Machine-learning estimates, not calculations

Formula & Functional & Remark & Work of separation per unit area [J/m2] \\
\hline
film of cubic ErNiSb(110) on cubic lithium sulfide (110) & ML-predicted r²SCAN+rVV10 & - & 0.83 \\
film of hexagonal hafnium(0001) on rhombohedral Sr3P2O8(01-12) & ML-predicted r²SCAN+rVV10 & this method failed a lab check: work of separation & 1.51 \\
film of cubic TiRu(111) on pyrite-type palladium diarsenide (111) & ML-predicted r²SCAN+rVV10 & - & 4.33 \\
film of cubic TiRu(110) on tetragonal niobium phosphide (001) & ML-predicted r²SCAN+rVV10 & - & 4.39 \\
film of L12 VRh3(100) on orthorhombic Ru5Si3(010) & ML-predicted r²SCAN+rVV10 & - & 5.17 \\
film of tantalum nitride (10-10) (P-6m2) on orthorhombic vanadium monoboride (010) & ML-predicted r²SCAN+rVV10 & - & 5.15 \\
film of cubic NiMnSb(110) on L12 ThRh3(100) & ML-predicted r²SCAN+rVV10 & - & 4.01 \\
P63/mcm Nb5N6(0001) on Pm-3m YAg(110) & ML-predicted r²SCAN+rVV10 & - & 2.08 \\
film of tetragonal Cu2CdSiTe4(001) on tetragonal tin monoxide (001) & ML-predicted r²SCAN+rVV10 & - & 0.4 \\
film of hexagonal dysprosium(0001) on orthorhombic K2PtS2(001) & ML-predicted r²SCAN+rVV10 & this method failed a lab check: work of separation & 0.9 \\
film of C15 YRh2(110) on orthorhombic perovskite SRO(010) & ML-predicted r²SCAN+rVV10 & - & 3.21 \\
Fm-3m TiC(100) on Fddd TiGe2(001) & ML-predicted r²SCAN+rVV10 & - & 2.05 \\
I4/mmm Gd2BiO2(103) on P6/mmm BaAg5(10-10) & ML-predicted r²SCAN+rVV10 & - & 1.15 \\
film of orthorhombic Fe3Al2Si4(001) on hexagonal CaIn2P2(0001) & ML-predicted r²SCAN+rVV10 & this method failed a lab check: work of separation & 2 \\
Pm-3m YB6(110) on P3121 BaZnO2(0001) & ML-predicted r²SCAN+rVV10 & this method failed a lab check: work of separation & 2.04 \\
film of hexagonal Hf5Ge3(10-11) on orthorhombic Zr3AlN(001) & ML-predicted r²SCAN+rVV10 & - & 2.91 \\